Surrogate-model predictions

Calculations on hexagonal Os(0001)/hexagonal CdS(11-20) with ML-r²SCAN+rVV10 (remark: this method failed a lab check: work of separation) yield a separation work of 1.83 J m-2. Calculations on Cu3Au(111) on Ti5Si3(10−10) (Mn5Si3 structure) with ML-r²SCAN+rVV10 (remark: this method has passed no lab check, and failed one on pairs that react) yield an ideal work of separation (W_sep) of 3.23 J m-2. With ML-r²SCAN+rVV10, we obtain for cubic RuAl(110)/hexagonal Pd2Ge(10-10) a separation work of 3.59 J m-2. With ML-r²SCAN+rVV10, we obtain for P-62m Pd2Si(10-10) on I4/mcm Ni2B(110) a separation work of 3.74 J m-2.